Surrogate-model predictions

[estimated HSE06] monoclinic HfO2, interstitial C next to interstitial Mn: complex binding energy with E_F at mid-gap = 1.14 eV
[ML-predicted r2SCAN] SiC, I(C) diffusing via V(C), q = +1, 3C: hopping barrier for long-range diffusion = 5.49 eV
[ML-HSE06] Al2O3, diffusing As interstitials [+3], corundum: rate-limiting migration barrier = 3.02 eV